However they are worded, all statements below give machine-learned estimates of the named method's results, not calculations or measurements. Some random noise has been added.

For substitutional Zn on the Si site at the buried interface of LaGe-covered Si(001) (remark: an idealized interface), surrogate r2SCAN gives the segregation energy per atom (most stable interface position minus a position inside the semiconductor) as -1.4 eV.
The surrogate r2SCAN value of the segregation energy (best interface site versus semiconductor bulk, negative values favour pile-up) for an interstitial Ta atom at the interface of Ge(110) with an overlayer of ErSi (remark: an idealized interface) is -3.2 eV.
The surrogate r2SCAN segregation energy per dopant atom for an interstitial Fe atom placed at the Er5Si3-on-Si(001) interface (remark: an idealized interface) is -1.9 eV.
What does surrogate r2SCAN give for the solute segregation energy (energy with the dopant at its preferred interface site less that with it in the semiconductor) of In on a host lattice site where amorphous Ba0.8La0.2O1.1 meets Si(001) (remark: an idealized interface; a learned potential made the glass)? -0.7 eV.
With surrogate r2SCAN, the dopant segregation energy (positive if the dopant prefers the semiconductor interior to every interface site) for Sc at an interstitial site at the plane of contact between Ca5Ge3 and SiGe(001) (remark: an idealized interface) is -1.3 eV.
According to surrogate r2SCAN, the interfacial segregation energy for an interstitial Mn atom at the ZrW2 (relaxed from COD 1540828)/Si(111) interface (remark: an idealized interface) equals -2.3 eV.
The surrogate r2SCAN segregation energy (dopant energy at the best interface site minus that inside the semiconductor) for one Hf atom in an interstitial position at the PdCoO2/Si(111) interface (remark: an idealized interface) is -3.64 eV.
